Machine-learning estimates, not calculations

{"compound": "Lu(0001)/Zn(0001) junction", "method": "ML-predicted r²SCAN+rVV10", "ideal work of separation (W_sep) [J m-2]": 2.6}
{"compound": "Cr(110) bonded to Li3PO4(010) (lithiophosphate structure)", "method": "ML-predicted r²SCAN+rVV10", "remark": "this method failed a lab check: a work of adhesion's change between two substrates", "separation work [J m-2]": 1}